# A fitted model's guesses for known or invented materials (not first-principles results)

Th2In3 [P4/m] by ML-DFT (r2SCAN) → bulk modulus 73 GPa
Ba6PdP2 [C2/m, #12] by ML-r2SCAN+rVV10 → bulk modulus 12 GPa